According to ML-vdW-DF3-opt2, BaCuTe2S4 [I-42m] has an E_form of -0.57 eV/atom. According to ML-r²SCAN with HSE06 band edges, a Zn-for-Cu substitution (Zn_Cu) in tetragonal Cu2S (in the growth limit that most favours this defect) (remark: further charges may be stable) has a formation energy ΔE_f with the Fermi level at the center of the bandgap of 1.13 eV. At the ML-hybrid DFT (HSE06) level, the (0001) surface of Gd2ScN3 [P-3m1] (from the bulk band edges) shows an ionisation energy of 2.88 eV. At the ML-r²SCAN+rVV10 level, Cs8In11Cl [R-3c, no. 167] shows an E_form of -0.45 eV/atom. At the ML-r²SCAN+rVV10 with HSE06 band edges level, Bi2O2Se(103) (I4/mmm)/CuInS2(101) (I-42d) shows a VBM of Bi2O2Se relative to CuInS2 of -0.53 eV. According to ML-r²SCAN with HSE06 band edges, a Pt-for-Sc substitution (Pt_Sc) in Sc4SeS5 [C2/m, no. 12] (in the growth limit that most favours this defect) (remark: further charges may be stable) has a formation energy ΔE_f with the Fermi level at the center of the bandgap of 1.22 eV. According to ML-hybrid DFT (HSE06), amorphous As21Ge8Te60Se11 (remark: a learned potential made the glass) has a predicted bandgap energy with band tails omitted of 1.40 eV. According to ML-r²SCAN+rVV10 with HSE06 band edges, LaAlO3(10-11) (R-3c)/Sr3P2O8(0001) (R-3m) has a VBM of LaAlO3 relative to Sr3P2O8 of -0.26 eV. According to ML-DFT (r2SCAN), Zr3Sc8ZnCd3Te3 [P-62m, no. 189] has an E_form of -0.56 eV/atom. According to an ML model of the study of adsorption in HSE06+D4 (starting from r²SCAN's structures), a (11-2)-oriented surface of CoSnGe [Pc, no. 7] has a ΔE_ads of O (HSE06-D4) of 0.50 eV. According to ML-DFT (r2SCAN), AgZn3Ni [Cm, no. 8] has an E_form of -0.07 eV/atom. At the ML-hybrid DFT (HSE06) level, a neutral S vacancy (V_S) in Ag2MgPbS4 [I-42m, no. 121] (S-rich) shows a ΔE_f of 1.23 eV.